trigonal ZrPtAuAl [No. 164] by ML-r²SCAN → least unscreened plasma energy over polarisations 2.33 eV
tetragonal Ni2AuZn5 [No. 139] by ML-r²SCAN → least unscreened plasma energy over polarisations 6.50 eV
monoclinic Sr4TaMnAlGa [No. 7] by ML-r2SCAN+rVV10 → least unscreened plasma energy over polarisations 0.97 eV
tetragonal TiNi4Zn5 [No. 123] by ML-r²SCAN → least unscreened plasma energy over polarisations 3.79 eV
orthorhombic ZrTi2GeN [No. 63] by ML-r²SCAN → least unscreened plasma energy over polarisations 2.51 eV
RhAg2Au5 [I4/mmm] by ML-r²SCAN → least unscreened plasma energy over polarisations 4.39 eV
Sr2La2Bi2S [I4/mmm] by ML-r2SCAN+rVV10 → least unscreened plasma energy over polarisations 1.37 eV
tetragonal NiTi2Zn4 [No. 139] by ML-r²SCAN → least unscreened plasma energy over polarisations 2.49 eV
orthorhombic Sc2PtCo [No. 25] by ML-r²SCAN → least unscreened plasma energy over polarisations 3.16 eV
rhombohedral Sc4Co2Ir [No. 166] by ML-r²SCAN → least unscreened plasma energy over polarisations 2.26 eV
orthorhombic Y3AuSe2 [No. 71] by ML-r2SCAN+rVV10 → least unscreened plasma energy over polarisations 2.57 eV
tetragonal MgSc3Pd12 [No. 123] by ML-r²SCAN → least unscreened plasma energy over polarisations 3.83 eV
Tm3Al4 [Cmcm] by ML-r²SCAN → least unscreened plasma energy over polarisations 2.25 eV
orthorhombic NbV2Rh [No. 40] by ML-r²SCAN → least unscreened plasma energy over polarisations 3.53 eV
tetragonal SrCaZn2Ni4PRu [No. 123] by ML-r²SCAN → least unscreened plasma energy over polarisations 2.14 eV
tetragonal TmFe2B2 [No. 139] by ML-r²SCAN → least unscreened plasma energy over polarisations 3.77 eV